Estimated by a model fitted to DFT

Q: What does ML-predicted r2SCAN+rVV10 give for a film of cubic KH(100) on cubic BAs(110)?
A: The work of separation (WoS) is 0.4 J/m2.